Machine-learning estimates, not calculations

orthorhombic RuB2(100) covered by cubic RuAl(110) by surrogate r²SCAN+rVV10 → work of separation 5 J/m²
rhombohedral MgB9N(0001) covered by hexagonal TaSi2(0001) by surrogate r²SCAN+rVV10 (remark: this method failed a lab check: work of separation) → work of separation 3.4 J/m²